Within ML-HSE06 with spin–orbit coupling, InAs0.5625P0.3125Sb0.125/In0.75Ga0.25As, pseudomorphic on InAs0.5625P0.4375(001) is found to have a predicted bandgap of InAs0.5625P0.3125Sb0.125 of 0.382 eV. In0.5Ga0.5As/GaAs0.75Sb0.25, pseudomorphic on InAs(001) was studied in ML-HSE06 with spin–orbit coupling, where its predicted bandgap of In0.5Ga0.5As equals 0.311 eV. In0.4375Al0.4375Ga0.125As/AlP0.3125Sb0.6875 on Cd0.375Mg0.625Se(110) was studied in ML-HSE06 with spin–orbit coupling, where its predicted bandgap of In0.4375Al0.4375Ga0.125As equals 0.98 eV. Within ML-HSE06 with spin–orbit coupling, In0.25Ga0.75As0.5625Sb0.4375/In0.4375Ga0.5625As, pseudomorphic on GaAs(001) is found to have a predicted bandgap of In0.25Ga0.75As0.5625Sb0.4375 of 0.58 eV. Within ML-HSE06 with spin–orbit coupling, GaAs0.3125Sb0.6875/Hg0.1875Cd0.8125S0.875Se0.125, pseudomorphic on AlAs0.625Sb0.375(001) is found to have a predicted bandgap of GaAs0.3125Sb0.6875 of 0.68 eV. Within ML-HSE06 with spin–orbit coupling, In0.75Al0.25As0.25P0.75/In0.1875Al0.625Ga0.1875P on In0.5Al0.5P(001) is found to have a predicted bandgap of In0.75Al0.25As0.25P0.75 of 1.70 eV. GaAs0.5Sb0.5/InAs0.25P0.75, pseudomorphic on InP(001) was studied in ML-HSE06 with spin–orbit coupling, where its predicted bandgap of GaAs0.5Sb0.5 equals 0.73 eV. Within ML-HSE06 with spin–orbit coupling, GaAs/Al0.625Ga0.375As, pseudomorphic on InP(001) is found to have a predicted bandgap of GaAs of 0.67 eV. Within ML-HSE06 with spin–orbit coupling, In0.1875Ga0.8125P/Zn0.75Mg0.25S0.1875Se0.8125, pseudomorphic on GaAs(001) is found to have a predicted bandgap of In0.1875Ga0.8125P of 1.88 eV. Within ML-HSE06 with spin–orbit coupling, Al0.1875Ga0.8125As/GaAs0.875Sb0.125, pseudomorphic on AlAs0.8125Sb0.1875(001) is found to have a predicted bandgap of Al0.1875Ga0.8125As of 1.25 eV. Al0.75Ga0.25As/Ge, pseudomorphic on GaAs(001) was studied in ML-HSE06 with spin–orbit coupling, where its predicted bandgap of Al0.75Ga0.25As equals 1.95 eV. Within ML-HSE06 with spin–orbit coupling, MgSe0.125Te0.875/MgTe, pseudomorphic on MgTe(001) is found to have a predicted bandgap of MgSe0.125Te0.875 of 2.87 eV.